Surrogate-model predictions for possibly hypothetical materials

With ML-r2SCAN+rVV10, we obtain for amorphous Si$_{0.74}$Al$_{0.17}$Zr$_{0.09}$O$_{1.92}$ (remark: a learned potential made the glass) a density of 2.53 g/cm³.
With ML-r2SCAN+rVV10, we obtain for amorphous gallium-tellurium-selenium (6 at.% Ga, 83 at.% Te and 11 at.% Se) (remark: a learned potential made the glass) a density of 5.57 g/cm³.
With ML-r2SCAN+rVV10, we obtain for amorphous Si$_{0.73}$Zr$_{0.27}$O$_2$ (remark: a learned potential made the glass) a density of 2.95 g/cm³.
With ML-r2SCAN+rVV10, we obtain for amorphous W74Fe17Te9 oxide (remark: a learned potential made the glass) a density of 5.51 g/cm³.
Calculations on a-Ga-Si-Ge-O (cation ratio Ga:Si:Ge = 65:29:6) with ML-r2SCAN+rVV10 (remark: a learned potential made the glass) yield a density of 4.09 g/cm³.
Calculations on amorphous Ti$_{0.61}$Zr$_{0.22}$In$_{0.17}$O$_{1.92}$ with ML-r2SCAN+rVV10 (remark: a learned potential made the glass) yield a density of 4.80 g/cm³.
Calculations on amorphous Ge$_{0.47}$Te$_{0.24}$As$_{0.15}$S$_{0.14}$ with ML-r2SCAN+rVV10 (remark: a learned potential made the glass) yield a density of 4.94 g/cm³.
With ML-r2SCAN+rVV10, we obtain for amorphous Sn$_{0.72}$Ta$_{0.12}$Zr$_{0.1}$Ga$_{0.06}$O$_{2.03}$ (remark: a learned potential made the glass) a density of 6.60 g/cm³.
Calculations on amorphous Co$_{0.85}$B$_{0.08}$Zr$_{0.07}$ with ML-r²SCAN (remark: a learned potential made the glass) yield a density of 8.48 g/cm³.
With ML-r2SCAN+rVV10, we obtain for amorphous Al51Hf29Si20 oxynitride with 50% N (remark: a learned potential made the glass) a density of 5.47 g/cm³.
With ML-r2SCAN+rVV10, we obtain for amorphous La22W6Te72 (remark: a learned potential made the glass) a density of 6.01 g/cm³.
Calculations on amorphous Si43B42Zr15 oxide with ML-r2SCAN+rVV10 (remark: a learned potential made the glass) yield a density of 2.55 g/cm³.
With ML-r2SCAN+rVV10, we obtain for amorphous Si$_{0.91}$Zn$_{0.09}$O$_{1.91}$ (remark: a learned potential made the glass) a density of 2.37 g/cm³.
With ML-r2SCAN+rVV10, we obtain for amorphous Al$_{0.46}$La$_{0.37}$Zr$_{0.17}$O$_{1.58}$ (remark: a learned potential made the glass) a density of 4.93 g/cm³.
Calculations on amorphous Al$_{0.84}$La$_{0.16}$O$_x$ with ML-r2SCAN+rVV10 (remark: a learned potential made the glass) yield a density of 3.83 g/cm³.
With ML-r2SCAN+rVV10, we obtain for amorphous Sb4S72Se24 (remark: a learned potential made the glass) a density of 2.73 g/cm³.
Calculations on amorphous Ta33Nb31Mo24Si12 oxide with ML-r2SCAN+rVV10 (remark: a learned potential made the glass) yield a density of 5.07 g/cm³.
Calculations on amorphous Sn$_{0.51}$Zn$_{0.26}$Al$_{0.23}$O$_{1.63}$ with ML-r2SCAN+rVV10 (remark: a learned potential made the glass) yield a density of 5.76 g/cm³.
With ML-r2SCAN+rVV10, we obtain for amorphous aluminum silicon oxynitride (Si/(Al+Si) = 0.4, N/(N+O) = 0.25) (remark: a learned potential made the glass) a density of 2.93 g/cm³.
Calculations on amorphous Zr52Hf31Ta17 oxide with ML-r2SCAN+rVV10 (remark: a learned potential made the glass) yield a density of 7.22 g/cm³.
With ML-r²SCAN, we obtain for amorphous Ni73Zr19S8 (remark: a learned potential made the glass) a density of 8.17 g/cm³.
With ML-r2SCAN+rVV10, we obtain for amorphous hafnium zirconium aluminum oxynitride (Zr/(Hf+Zr+Al) = 0.16, Al/(Hf+Zr+Al) = 0.04, N/(N+O) = 0.33) (remark: a learned potential made the glass) a density of 9.05 g/cm³.
Calculations on amorphous Te$_{0.64}$La$_{0.25}$Zn$_{0.11}$O$_{1.77}$ with ML-r2SCAN+rVV10 (remark: a learned potential made the glass) yield a density of 5.62 g/cm³.
With ML-r2SCAN+rVV10, we obtain for amorphous Al71La29 oxynitride with 51% N (remark: a learned potential made the glass) a density of 4.37 g/cm³.
Calculations on amorphous Te$_{0.47}$Se$_{0.36}$Ge$_{0.17}$ with ML-r2SCAN+rVV10 (remark: a learned potential made the glass) yield a density of 4.97 g/cm³.
With ML-r2SCAN+rVV10, we obtain for amorphous Si$_{0.45}$S$_{0.28}$Ag$_{0.27}$ (remark: a learned potential made the glass) a density of 4.42 g/cm³.
Calculations on amorphous Te45Nb44Ti11 oxide with ML-r2SCAN+rVV10 (remark: a learned potential made the glass) yield a density of 4.86 g/cm³.
Calculations on amorphous Y$_{0.79}$B$_{0.21}$ with ML-r²SCAN (remark: a learned potential made the glass) yield a density of 4.41 g/cm³.
With ML-r2SCAN+rVV10, we obtain for amorphous As50K42Mg8 oxide (remark: a learned potential made the glass) a density of 3.49 g/cm³.
With ML-r2SCAN+rVV10, we obtain for amorphous Ge34Sn17S49 (remark: a learned potential made the glass) a density of 4.12 g/cm³.
With ML-r2SCAN+rVV10, we obtain for amorphous Sn$_{0.74}$Mg$_{0.16}$In$_{0.1}$O$_{1.79}$ (remark: a learned potential made the glass) a density of 6.25 g/cm³.
With ML-r2SCAN+rVV10, we obtain for amorphous Sn$_{0.59}$Ga$_{0.31}$Mg$_{0.1}$O$_{1.75}$ (remark: a learned potential made the glass) a density of 6.03 g/cm³.